README: all listed values are machine-learned estimates of what the stated method would give and should not be cited as calculations or measurements. Some random noise has been added.

Applied to a film of Ni(001) on TiO2-ended SrTiO3(001) (cubic perovskite structure) with 13.2 atoms/nm² of C at the interface (remark: this method failed a lab check: a work of adhesion's change between two substrates), surrogate r2SCAN+rVV10 gives the impurity-modified work of separation as 0.83 J/m².
Next is one Ni atom in an interstitial position at the HfNi2Si2/Si(111) interface (remark: an idealized interface), where surrogate r2SCAN puts the dopant segregation energy (best interface site relative to the semiconductor interior, negative if the interface is preferred) at -1.7 eV.
The dopant segregation energy (best interface site relative to the semiconductor interior, negative if the interface is preferred) for interstitial Zr at the buried interface of Au-covered Ge(001) (remark: an idealized interface), according to surrogate r2SCAN, is about -3.6 eV.
According to surrogate HSE06, the binding energy (separated minus paired, all defects neutral) for Bi at a site normally held by Ge and substitutional N on the Ge site side by side in Ge (Fd-3m) equals 1.7 eV.
With surrogate r2SCAN, the energy of segregation (dopant at the optimal interface site minus dopant in the semiconductor) for Se at a site normally held by Si at the interface of CuAl on Si(110) (remark: an idealized interface) is -2.1 eV.
In surrogate HSE06, the association energy (energy released on pairing, with all species neutral) associated with Ca on the Sn sublattice with the Cu_Sn substitutional defect as its nearest neighbour in SnO2 (P42/mnm) is 0.1 eV.
Within surrogate HSE06, the binding energy for the nearest-neighbour pair of the N-on-Si substitution and a single Ni atom replacing Si in SiGe (remark: all defects neutral) comes to about 0.9 eV.
Property: total binding energy (neutral cluster relative to all its separate neutral parts, positive if bound); system: a vacancy decorated with two As and one C on adjacent substitutional sites in Si; surrogate HSE06 value: 4.2 eV.
Our surrogate r2SCAN estimate of the dopant segregation energy for Bi substituting for Ge at the interface between amorphous TiZrO4 and Ge(001) (remark: an idealized interface; a learned potential made the glass) is about -0.6 eV.
Estimated stepwise interstitial binding energy for a complex of one vacancy and four Zn on adjoining lattice sites in Si with the O interstitial attached (remark: all defects neutral) (surrogate HSE06): 1.64 eV.
In surrogate r2SCAN+rVV10, the relaxed work of separation (cost per unit area of detaching the film, with the impurity on the more favourable face) associated with Sn(100) in contact with ε-TaN-type TaN(11-20) across an interface containing 10.5 atoms/nm² of O (remark: this method has passed no lab check, and failed one on pairs that react) is about 1.29 J/m2.
For the work of separation of the Al(001)/SrVO3(110) (cubic perovskite structure) stack with N at 3/4 monolayer coverage between the layers (remark: this method has passed no lab check, and failed one on pairs that react), surrogate r2SCAN+rVV10 yields about 2.13 J/m².
Result for a layer of W(110) on a substrate of TiSi-ended Ti5Si3(10-11) (Mn5Si3 structure) with 1.1e15 atoms/cm² of S sandwiched between them (remark: not checked against measurements), surrogate r2SCAN level, relaxed work of adhesion: 2.0 J/m².
The work of separation (relaxed, with the impurity staying on whichever surface gives the lower energy) obtained with surrogate r2SCAN+rVV10 for the interface between Cu(111) and anti-anatase-type Mo2N(001) containing 0.60 ML of F (remark: this method has passed no lab check, and failed one on pairs that react) is about 1.4 J/m2.
In surrogate HSE06, the pair binding energy (energy of the isolated neutral defects minus that of the neutral pair) associated with the nearest-neighbour pair of the Li_i defect and substitutional Na on the W site in bulk 2H-WSe2 is 1.6 eV.
